ML estimates for materials that may not exist.

| Crystal | Symmetry | Method | Remark | Result |
|---|---|---|---|---|
| CaCdSe₂ | Pnma | ML-DFT (r2SCAN) | - | shear modulus 18.7 GPa |
| amorphous Mg67Al24Si9 oxide | - | ML-DFT (r2SCAN) | a learned potential made the glass | predicted gap with tail states 3.65 eV |
| a-Hf₀.₇₂Y₀.₁₄Al₀.₀₈Ti₀.₀₆Ox | - | ML-r2SCAN with HSE06's shift | a learned potential made the glass; this method failed a lab check | predicted Tauc gap 4.56 eV |
| Rh₂GeGa | P2₁ | ML-DFT (r2SCAN) | - | predicted band gap 0.00 eV |
| a-Te-La-O-N (cation ratio Te:La = 53:47, N/(N+O) = 0.29) | - | ML-r2SCAN+rVV10 | a learned potential made the glass | formation energy -1.96 eV/atom |
| Cmcm ZrSi2(010) on I-42m Cu2CdSnTe4(001) | - | ML-r2SCAN+rVV10 | this method failed a lab check | work of separation 1.73 J/m² |
| zinc sulfide (101̄0) [P6₃mc] [4H polytype] covered by molybdenum (100) [Im3̄m] | - | ML-r2SCAN+rVV10 with HSE06 band edges | this method failed a lab check | electron barrier 1.22 eV |
| 6H-SiC (0001) with a Ta₂Se overlayer | - | ML-r2SCAN with HSE06 band edges | this method failed a lab check | electron barrier 0.50 eV |
| amorphous Zn84Ge12Si4 oxide | - | ML-r2SCAN+rVV10 | a learned potential made the glass | formation energy -1.67 eV/atom |
| B-terminated magnesium diboride (0001) (aluminium diboride type) with an iridium (111) overlayer | - | ML-r2SCAN+rVV10 | this method failed a lab check | work of separation 5.02 J/m² |
| Pd3P on Ga2AsSb(110) | - | ML-DFT (r2SCAN) | - | interface energy 0.24 J/m² |
| ScRuSbO₆ | P4₂nm | ML-r2SCAN and HSE06 | - | electronic permittivity 5.01 |